Estimated by a model fitted to DFT

crystal  theory  remark  ideal work of separation [J m-2]
Nb2Se(100)/Nb2GaC(10-10) junction  estimated r2SCAN+rVV10  -  1.83
ZnF2(110)/Ga2AsP(100) [zincblende (110)] junction  estimated r2SCAN+rVV10  -  0.51
Cr(110)/RuB2(110)  estimated r2SCAN+rVV10  this method has passed no lab check, and failed one on pairs that react  4.81
Fm-3m ThN(100) on Fm-3m ZrN(100)  estimated r2SCAN+rVV10  -  1.45
I4/mmm Na2HgO2(001) on Fm-3m BaO(100)  estimated r2SCAN+rVV10  -  0.57
W5Si3(101)/Si2N2O(100) junction  estimated r2SCAN+rVV10  this method failed a lab check: work of separation  3.11
Ru4Si3(001)/SrZn2P2(10-11) junction  estimated r2SCAN+rVV10  this method failed a lab check: work of separation  1.73
AuZn(100)/Er(10-11) junction  estimated r2SCAN+rVV10  -  3.41